Estimates, from a fitted model

# ML-estimated bandgap [electronvolts]; ML-estimated bulk modulus [GPa]; ML-estimated shear modulus [GPa]
AsIrO is 2.05 240 116
Ba3Sb2SnTe8 (space group Pnma, #62) is 0.37 29 15.4
Bi3O0.98S0.02I is 0.54 43 17.1
K3Sb0.29Bi1.71Cl9 (space group P321, #150) is 2.84 16 7.6
K3SmTe3 is 2.14 18 8.9
Ag2B4S11Zn4 is 3.19 52 23.1
FePrS3 is 0.69 77 35.4
ZnW0.87Mo0.13O4 is 3.46 150 50
MnC2(ORu)2 is 1.41 150 53
As0.98P0.02F5 is 7.58 8 5.4
Si2N2O0.94S0.06 is 6.12 140 92
Mg2O6ScTa is 4.99 170 91
O6SmSr2Ta (space group P2_1/c, #14) is 4.41 140 71
Cu1.94K0.06ZnGeS4 is 2.18 80 33.6
CsIn0.06Ga0.94Sn2Te6 is 1.05 17 9.9
Ba2LaAsO6 is 4.59 120 53